| formula | space group | method | total DOS at the Fermi energy [per eV per atom] |
|---|---|---|---|
| LuPdNiO2 | P4/nmm | ML-r2SCAN meta-GGA | 0.239 |
| Ba4Ta6Ag2Rh5 | P4/mmm | ML-r2SCAN meta-GGA | 0.63 |